Estimated by a model fitted to DFT

With ML-HSE06, we obtain for the Be_Hf-Sr_Hf complex in baddeleyite-type HfO2 a pair binding energy at total charge -2 of 1.88 eV.